Surrogate-model predictions

crystal, functional, remark, work per unit area to separate the interface into two free surfaces [J/m2]
MoS2(0001) (P6_3/mmc) with a DyCl3(010) (Cmcm) overlayer, ML-estimated r2SCAN+rVV10, -, 0.19
I41/amd Mo2N(001) on Pnma BaCu2Se2(100), ML-estimated r2SCAN+rVV10, this method failed a lab check: work of separation, 2.15
SmRh(111) (Pm-3m) with a TmIn3(111) (Pm-3m) overlayer, ML-estimated r2SCAN+rVV10, -, 2.61
CoGe(001) (C2/m) with a MgAg(110) (Pm-3m) overlayer, ML-estimated r2SCAN+rVV10, -, 2.43
V(100) (Im-3m) with a ThP(100) (Fm-3m) overlayer, ML-estimated r2SCAN+rVV10, -, 3.35
CdSe(110) (F-43m) with a Mg2Si(110) (Fm-3m) overlayer, ML-estimated r2SCAN+rVV10, -, 1.48
Cr(110) (Im-3m) with a LaPb3(110) (Pm-3m) overlayer, ML-estimated r2SCAN+rVV10, -, 2.13
Fm-3m VN(100) on Pm-3m RuAl(111), ML-estimated r2SCAN+rVV10, -, 3.04